B1 LiF(100) grown on mullite-type Bi2Al4O9(010) was studied in ML-r2SCAN+rVV10 (remark: this method failed a lab check), where its work of separation equals 0.22 J/m². Within ML-r2SCAN, Ga3Ge (space group Fm-3m) is found to have a B_0 of 59 GPa.